Estimated by a model fitted to DFT

Calculations on La₂BiO₂(101) on top of FeAl₆(001) with ML-predicted r2SCAN+rVV10 yield a work of interfacial separation of 1.55 J m-2.
Calculations on P21/c Ba2Bi2O5(10-1) on Fdd2 Sr3As4(010) with ML-predicted r2SCAN+rVV10 yield a work of interfacial separation of 0.84 J m-2.
With ML-predicted r2SCAN+rVV10, we obtain for NbSi₂(101̄0) on top of Rh(110) a work of interfacial separation of 5.88 J m-2.
Calculations on rhombohedral Ga₂O₃(101̄1) on top of Cs₂P₃(001) with ML-predicted r2SCAN+rVV10 yield a work of interfacial separation of 0.66 J m-2.
With ML-predicted r2SCAN+rVV10, we obtain for Zr₃Si(100) on top of ZrIr₃(100) a work of interfacial separation of 5.53 J m-2.
With ML-predicted r2SCAN+rVV10, we obtain for Ac(111) on top of YGa₂(0001) a work of interfacial separation of 2.82 J m-2.
With ML-predicted r2SCAN+rVV10, we obtain for Fm-3m Pt(100) on I41/a SrAu2O4(100) (remark: this method failed a lab check: work of separation) a work of interfacial separation of 2.49 J m-2.
With ML-predicted r2SCAN+rVV10, we obtain for the La(001)/Ti-terminated Ti₂AlN(0001) interface (remark: this method has passed no lab check, and failed one on pairs that react) a work of separation (WoS) of 2.66 J m-2.
With ML-predicted r2SCAN+rVV10, we obtain for Fm-3m Cu(100) on I-4 Cu2ZnSnS4(100) (remark: this method failed a lab check: work of separation) a work of interfacial separation of 1.62 J m-2.
Calculations on P4/mcc NbTe4(111) on Cmcm InI(001) with ML-predicted r2SCAN+rVV10 (remark: this method failed a lab check: work of separation) yield a work of interfacial separation of 0.33 J m-2.
With ML-predicted r2SCAN+rVV10, we obtain for Cmcm La3TaO7(001) on P-4m2 Si3Ge(112) [diamond structure (110)] a work of interfacial separation of 1.83 J m-2.
With ML-predicted r2SCAN+rVV10, we obtain for F-43m NiMnSb(111) on P3121 IrGe4(0001) a work of interfacial separation of 2.87 J m-2.
Calculations on AuZn(100) on top of SrMg₂N₂(101̄1) with ML-predicted r2SCAN+rVV10 (remark: this method failed a lab check: work of separation) yield a work of interfacial separation of 1.37 J m-2.
Calculations on GeSe(100) on top of Nd₂O₃(0001) with ML-predicted r2SCAN+rVV10 yield a work of interfacial separation of 0.42 J m-2.
Calculations on Nb₂B₃(010) on top of Bi₂Ru₂O₇(100) with ML-predicted r2SCAN+rVV10 yield a work of interfacial separation of 3.62 J m-2.
With ML-predicted r2SCAN+rVV10, we obtain for Al(001) on Mo-ended SrMoO3(001) (cubic perovskite structure) (remark: this method has passed no lab check, and failed one on pairs that react) a work of separation (WoS) of 2 J m-2.
With ML-predicted r2SCAN+rVV10, we obtain for TaMoN(001) on top of V₈N(100) a work of interfacial separation of 3.53 J m-2.
With ML-predicted r2SCAN+rVV10, we obtain for R-3m SnSb2Te4(0001) on Fm-3m Mg2Sn(111) a work of interfacial separation of 0.53 J m-2.
Calculations on Fm-3m TbTe(100) on Cmcm KCuO2(010) with ML-predicted r2SCAN+rVV10 (remark: this method failed a lab check: work of separation) yield a work of interfacial separation of 1.15 J m-2.
With ML-predicted r2SCAN+rVV10, we obtain for P4/mmm NbRu(101) on C2/m TiO(001) a work of interfacial separation of 3.16 J m-2.
Calculations on MoSi₂(001) on top of FePd(001) with ML-predicted r2SCAN+rVV10 yield a work of interfacial separation of 4.26 J m-2.
With ML-predicted r2SCAN+rVV10, we obtain for ErSb(100) on top of MoGe₂(100) a work of interfacial separation of 1.51 J m-2.
With ML-predicted r2SCAN+rVV10, we obtain for Ti(0001) on PdSi(011) (MnP structure) (remark: this method has passed no lab check, and failed one on pairs that react) a work of separation (WoS) of 3.96 J m-2.
With ML-predicted r2SCAN+rVV10, we obtain for NiSi(001) on top of Ru₅Si₃(010) a work of interfacial separation of 4.17 J m-2.
Calculations on Imm2 Cu2GeTe3(121) on P63/mmc Os(0001) with ML-predicted r2SCAN+rVV10 yield a work of interfacial separation of 2.5 J m-2.
Calculations on Hf(0001) on top of tetragonal BaTiO₃(100) with ML-predicted r2SCAN+rVV10 (remark: this method failed a lab check: work of separation) yield a work of interfacial separation of 3.13 J m-2.
With ML-predicted r2SCAN+rVV10, we obtain for AgSbF₆(110) on top of trigonal SiO₂(101̄1) a work of interfacial separation of 1.96 J m-2.
With ML-predicted r2SCAN+rVV10, we obtain for HfN(100) on top of Gd₂BiO₂(103) a work of interfacial separation of 1.83 J m-2.
With ML-predicted r2SCAN+rVV10, we obtain for body-centered cubic W(110) on top of Pb(100) a work of interfacial separation of 2.33 J m-2.
With ML-predicted r2SCAN+rVV10, we obtain for La(001) on Na2O(111) (antifluorite structure) (remark: this method failed a lab check: a work of adhesion's change between two substrates) a work of separation (WoS) of 0.95 J m-2.
With ML-predicted r2SCAN+rVV10, we obtain for Pm-3m ZrRu(100) on R-3m SrZrN2(10-14) (remark: this method failed a lab check: work of separation) a work of interfacial separation of 2.02 J m-2.
With ML-predicted r2SCAN+rVV10, we obtain for ZnFe₂O₄(111) on top of Ca₂SnO₄(010) a work of interfacial separation of 1.95 J m-2.